Estimates for ideal, clean interfaces

We ran surrogate r2SCAN+rVV10 on P6$_{3}$/mmc Nb$_{2}$GaC(0001) grown on Pm$\bar{3}$m TbMg(111) and found that its work of separation is 3.06 J/m².
We ran surrogate r2SCAN+rVV10 on Pm$\bar{3}$m HfRu(110) grown on C2/m Nb$_{2}$Se(100) and found that its work of separation is 2.68 J/m².
We ran surrogate r2SCAN+rVV10 on I4/mmm OsAl$_{2}$(001) grown on Pa$\bar{3}$ RuTe$_{2}$(110) and found that its work of separation is 2.01 J/m².
When Pm-3m NiAl(110) on Fm-3m LiI(100) is calculated with surrogate r2SCAN+rVV10 (remark: this method failed a lab check: work of separation), the work of separation is 0.33 J/m².
When P2$_{1}$3 CoSi(100) grown on Fm$\bar{3}$m LiCl(100) is calculated with surrogate r2SCAN+rVV10 (remark: this method failed a lab check: work of separation), the work of separation is 0.35 J/m².
We ran surrogate r2SCAN+rVV10 on NiAl(110) on top of Nb$_{2}$C(01$\bar{1}$1) (anti-CdI2 type) (remark: this method has passed no lab check, and failed one on pairs that react) and found that its work of separation is 3.24 J/m².
We ran surrogate r2SCAN+rVV10 on P6$_{4}$22 TaSi$_{2}$(10$\bar{1}$0) grown on P$\bar{6}$2m Pd$_{2}$Si(10$\bar{1}$0) and found that its work of separation is 3.47 J/m².
When Fm$\bar{3}$m PbF$_{2}$(110) grown on P$\bar{3}$m1 SrMg$_{2}$Bi$_{2}$(0001) is calculated with surrogate r2SCAN+rVV10, the work of separation is 0.95 J/m².
We ran surrogate r2SCAN+rVV10 on Cmcm Pd3Te2(021) on P-3m1 La2O3(0001) (remark: this method failed a lab check: work of separation) and found that its work of separation is 0.81 J/m².
We ran surrogate r2SCAN+rVV10 on P6/mmm FeSn(20-21) on Cmcm Pd3Te2(110) and found that its work of separation is 2.2 J/m².
We ran surrogate r2SCAN+rVV10 on La(001) on La2SiO5(−101) (X1 oxyorthosilicate structure) (remark: this method failed a lab check: a work of adhesion's change between two substrates) and found that its work of separation is 1.08 J/m².
When Fm-3m Ir(110) on Pm-3m YbIn(111) is calculated with surrogate r2SCAN+rVV10, the work of separation is 3.78 J/m².
When Fm-3m Co2FeSi(111) on Fm-3m Pd(110) is calculated with surrogate r2SCAN+rVV10, the work of separation is 4.52 J/m².
When C2/m Ni3Sn4(001) on Fm-3m Ir(111) is calculated with surrogate r2SCAN+rVV10, the work of separation is 3.53 J/m².
We ran surrogate r2SCAN+rVV10 on I4$_{1}$/a SrMoO$_{4}$(001) grown on P4/nmm AgLaOS(001) and found that its work of separation is 0.57 J/m².
We ran surrogate r2SCAN+rVV10 on Cmcm YGe(010) grown on Fm$\bar{3}$m LaS(100) and found that its work of separation is 1.14 J/m².
When R-3m Bi2Te3(0001) on P63/mmc TlInS2(0001) is calculated with surrogate r2SCAN+rVV10, the work of separation is 0.25 J/m².
When I4/mmm Pt$_{2}$Si(112) grown on P6/mmm TiB$_{2}$(0001) is calculated with surrogate r2SCAN+rVV10, the work of separation is 5.03 J/m².
We ran surrogate r2SCAN+rVV10 on P6$_{3}$22 BaAl$_{2}$O$_{4}$(0001) grown on P$\bar{3}$m1 MgAl$_{2}$C$_{2}$(0001) and found that its work of separation is 1.72 J/m².
When Pm$\bar{3}$m PdCu$_{3}$(110) grown on P4$_{2}$/n Zr$_{3}$Si(100) is calculated with surrogate r2SCAN+rVV10, the work of separation is 4.05 J/m².
When I4/mcm CuAl$_{2}$(110) grown on P$\bar{4}$2$_{1}$m AgYTe$_{2}$(101) is calculated with surrogate r2SCAN+rVV10 (remark: this method failed a lab check: work of separation), the work of separation is 1.04 J/m².
When Fm$\bar{3}$m Ir(111) grown on Pm$\bar{3}$m LaPb$_{3}$(100) is calculated with surrogate r2SCAN+rVV10, the work of separation is 3.21 J/m².
When Y(0001) on top of WSi$_{2}$(101) (molybdenum disilicide type) is calculated with surrogate r2SCAN+rVV10 (remark: this method has passed no lab check, and failed one on pairs that react), the work of separation is 3.42 J/m².
We ran surrogate r2SCAN+rVV10 on P6$_{3}$/mcm Hf$_{5}$Ge$_{3}$(10$\bar{1}$0) grown on I4/mcm Mo$_{2}$B(211) and found that its work of separation is 4.46 J/m².
We ran surrogate r2SCAN+rVV10 on I4/mcm Zr$_{2}$Ni(101) grown on P6$_{3}$/mmc WS$_{2}$(0001) (remark: this method failed a lab check: work of separation) and found that its work of separation is 1.38 J/m².
When Fm$\bar{3}$m PbTe(110) grown on I$\bar{4}$2m Cu$_{2}$CdSnTe$_{4}$(101) is calculated with surrogate r2SCAN+rVV10, the work of separation is 0.59 J/m².
We ran surrogate r2SCAN+rVV10 on Pnnm NiSb2(010) on P-6m2 MoC(11-20) and found that its work of separation is 2.54 J/m².
When Im$\bar{3}$m Nb(110) grown on Pm$\bar{3}$m ThTe(111) is calculated with surrogate r2SCAN+rVV10, the work of separation is 2.65 J/m².
When P6$_{3}$/mmc Li$_{3}$As(0001) grown on Fm$\bar{3}$m CeO$_{2}$(111) is calculated with surrogate r2SCAN+rVV10, the work of separation is 0.97 J/m².
When Pm-3m YAg(110) on C2/m Ga4GeO8(20-1) is calculated with surrogate r2SCAN+rVV10 (remark: this method failed a lab check: work of separation), the work of separation is 1.33 J/m².
When Cmcm YGe$_{3}$(021) grown on P6$_{3}$/mmc V$_{2}$AlC(0001) is calculated with surrogate r2SCAN+rVV10, the work of separation is 3.74 J/m².
When I4$_{1}$md NbP(101) grown on P6$_{3}$/mmc Hf(10$\bar{1}$0) is calculated with surrogate r2SCAN+rVV10, the work of separation is 4.27 J/m².